These calculated values have been blurred a little, so none is exact.

If you need the CBM of In0.875Al0.125As relative to InP for the InP–InxAl1−xAs (x = 0.875) heterointerface (substrate: InP(001)), approximate HSE06 with spin–orbit coupling gives about -0.3 eV.
Approximate HSE06 with spin–orbit coupling puts the CBM of Al0.9375Ga0.0625As relative to GaAs for GaAs/Al0.9375Ga0.0625As on GaAs(001) at about 0.25 eV.
What does approximate HSE06 with spin–orbit coupling give for the CBM of Al0.5625Ga0.4375N relative to Al0.25Ga0.75N of the AlxGa1−xN (x = 0.25)–AlxGa1−xN (x = 0.5625) heterointerface (substrate: GaN(0001))? 0.45 eV.
System: Al0.9375Ga0.0625As0.75P0.25/In0.625Ga0.375P on GaAs(110); functional: approximate HSE06 with spin–orbit coupling; CBM of In0.625Ga0.375P relative to Al0.9375Ga0.0625As0.75P0.25: 0.11 eV.
Approximate HSE06 with spin–orbit coupling | the Zn0.875Mg0.125S0.4375Se0.1875Te0.375–Zn0.9375Mg0.0625S0.5625Te0.4375 heterointerface (substrate: ZnSe(001)) | CBM of Zn0.9375Mg0.0625S0.5625Te0.4375 relative to Zn0.875Mg0.125S0.4375Se0.1875Te0.375 | 0.20 eV
For reference, the approximate HSE06 with spin–orbit coupling CBM of GaAs0.875P0.125 relative to GaAs for GaAs/GaAs0.875P0.125 on GaAs0.25P0.75(001) is about 0.22 eV.
The table lists the approximate HSE06 with spin–orbit coupling CBM of In0.6875Ga0.3125Sb relative to InAs0.25Sb0.75 for the InAs1−xSbx (x = 0.75)–InxGa1−xSb (x = 0.6875) heterointerface (substrate: In0.8125Ga0.1875Sb(001)) (remark: a layer has next to no gap) as 0.47 eV.
With the approximate HSE06 with spin–orbit coupling functional, the CBM of In0.375Ga0.625As relative to GaAs0.5625P0.125Sb0.3125 for the GaAs0.5625P0.125Sb0.3125–InxGa1−xAs (x = 0.375) heterointerface (substrate: AlAs0.75Sb0.25(001)) works out to about -0.52 eV.
For CdS0.5625Se0.4375/Zn0.1875Mg0.8125Se on InP(001), the CBM of Zn0.1875Mg0.8125Se relative to CdS0.5625Se0.4375 expected from approximate HSE06 with spin–orbit coupling is 1.0 eV.
The approximate HSE06 with spin–orbit coupling data give the CBM of Al0.625Ga0.375As0.8125Sb0.1875 relative to Al0.6875Ga0.3125As0.4375Sb0.5625 for the Al0.6875Ga0.3125As0.4375Sb0.5625–Al0.625Ga0.375As0.8125Sb0.1875 heterointerface (substrate: InP(001)) as about -0.23 eV.
Question: For the GaAs1−xSbx (x = 0.1875)–In0.0625Al0.875Ga0.0625As heterointerface (substrate: GaAs(001)), what is the CBM of In0.0625Al0.875Ga0.0625As relative to GaAs0.8125Sb0.1875 in approximate HSE06 with spin–orbit coupling? Answer: 0.27 eV.
The predicted CBM of Al0.0625Ga0.9375As relative to AlAs0.75P0.25 for the AlAs1−xPx (x = 0.25)–AlxGa1−xAs (x = 0.0625) heterointerface (substrate: GaAs(001)), using approximate HSE06 with spin–orbit coupling, is about 0.18 eV.
As for the Ge–Si1−xGex (x = 0.75) heterointerface (substrate: Ge(001)), the CBM of Si0.25Ge0.75 relative to Ge with approximate HSE06 with spin–orbit coupling comes out at -0.25 eV.
